To the reader: each result here is what a machine-learned model estimates the named functional would give, not a calculation or measurement. Some random noise has been added.

The ML-r2SCAN+rVV10 interfacial work of separation (both surfaces relaxed, impurity retained by the one that binds it more strongly) for an interface holding Mn at 0.56 monolayer coverage between Cu (111) and TeO2 (101) (remark: this method failed a lab check: a work of adhesion's change between two substrates) is 1.6 J/m2.
We report the ML-r2SCAN+rVV10 relaxed adhesion energy (work per area to split the interface, minimized over which surface keeps the impurity) for Re (0001) on ZnO (10-10) with 6.0e14 atoms/cm² of Cl where the two meet (remark: this method failed a lab check: a work of adhesion's change between two substrates) as about 0.5 J/m2.
Result for Os (0001) on ZnO (10-10) with 4.0 atoms/nm² of O where the two meet (remark: not checked against measurements), ML-r2SCAN level, film-substrate work of separation (including relaxation, with the impurity remaining on the surface where it is more stable): about 0.72 J/m2.
ML-r2SCAN | Cu (001)/TaN-ended Ta2N (-12-11) with a sheet density of 3.9e14 Mn atoms per cm² between film and substrate (remark: not checked against measurements) | work of separation (relaxed, with the impurity staying on whichever surface gives the lower energy) | 3.1 J/m2
At the ML-r2SCAN+rVV10 level, the interfacial work of separation for the interface between Ag (111) and SnO2 (100) containing 7.9e14 atoms/cm² of O (remark: this method failed a lab check: a work of adhesion's change between two substrates) is about 1.0 J/m2.
In the ML-r2SCAN description of Au (001) in contact with TaB (101) across an interface containing Mn at a dose of 6.4e14 cm^-2 (remark: not checked against measurements), the relaxed separation work (lower of the values for leaving the impurity on the film or on the substrate) is about 3.10 J/m2.
